# Estimates from a network trained on simulations for known or invented materials (not calculations)

crystal	theory	remark	result
glassy Mg48Si34B18 (at.%, ρ = 2.580 g/cm³)	ML-r²SCAN+rVV10	a learned potential made the glass	Young's modulus 98 GPa
Zr3Si on amorphous Al2O3	ML-DFT (r2SCAN)	a learned potential made the glass	unrelaxed work of separation 2.83 J/m²